hexagonal VSi₂N₄ (P6₃/mmc, no. 194) | ML-r²SCAN | high-frequency dielectric constant: 7.26
AcNbCo2O6 (Pmm2) | ML-r2SCAN+U and HSE06 | high-frequency dielectric constant: 4.52
tetragonal SiSn₃Pd₃O₁₄ (I-4m2, no. 119) | ML-r²SCAN | high-frequency dielectric constant: 6.24
tetragonal ZrZnCuP₂O₈ (P-4, no. 81) | ML-HSE06 | high-frequency dielectric constant: 3.30
monoclinic Br₄O₄ (C2/c, no. 15) | ML-r²SCAN | ion-clamped dielectric constant (r²SCAN): 4.64
triclinic HfMg₂Zr₂SO₁₁ (P1, no. 1) | ML-r²SCAN | high-frequency dielectric constant: 3.91
trigonal cesium hexabromouranate(IV) (P-3m1, no. 164) | ML-r2SCAN+U and HSE06 | high-frequency dielectric constant: 3.10
tetragonal lithium cobalt oxide (I4₁/amd, no. 141) | ML-HSE06 | high-frequency dielectric constant: 5.38
trigonal Sr₃V₂Te₂O₁₃ (P31m, no. 157) | ML-HSE06 | high-frequency dielectric constant: 3.68
Cd2BeTe3 (Cmcm) | ML-r²SCAN | ion-clamped dielectric constant (r²SCAN): 7.42
monoclinic TiNiTeO₆ (C2, no. 5) | ML-HSE06 | high-frequency dielectric constant: 4.46
tetragonal potassium perchlorate (I4₁/a, no. 88) | ML-HSE06, on the structure from r2SCAN | optical dielectric constant ε∞ calculated with HSE06: 2.14
orthorhombic Ag₂ZrSeS₂ (Cmc2₁, no. 36) | ML-HSE06 | high-frequency dielectric constant: 6.87
Ca8Cd3CuO12 (C2/m) | ML-r2SCAN+U and HSE06 | high-frequency dielectric constant: 3.83
orthorhombic AcSn₃AuO₇ (Pbcm, no. 57) | ML-r²SCAN | high-frequency dielectric constant: 4.68
monoclinic Ca₄YAsS₄ (P2₁/m, no. 11) | ML-r²SCAN | high-frequency dielectric constant: 6.03
orthorhombic Ba₃GaSb₃ (Pnma, no. 62) | ML-HSE06 | high-frequency dielectric constant: 10.2
orthorhombic iridium trifluoride (Cmcm, no. 63) | ML-HSE06 | high-frequency dielectric constant: 3.31
triclinic Sb(CH₃)(N₃)₂ (P-1, no. 2) | ML-r²SCAN | ion-clamped dielectric constant (r²SCAN): 3.69
tetragonal CsAg₂NO₄ (I-42m, no. 121) | ML-HSE06 | high-frequency dielectric constant: 3.25
monoclinic Rb₄Ti₉Cd₆Si₃O₃₂ (P2/m, no. 10) | ML-r²SCAN | ion-clamped dielectric constant (r²SCAN): 4.08
Ca2Bi2O5 (P21/c) | ML-r²SCAN | high-frequency dielectric constant: 4.86
monoclinic BaMgZnAl₂N₄ (P2/m, no. 10) | ML-HSE06 | high-frequency dielectric constant: 5.19
cubic Zn₂Sn₃O₈ (P4₃32, no. 212) | ML-r²SCAN | ion-clamped dielectric constant (r²SCAN): 3.82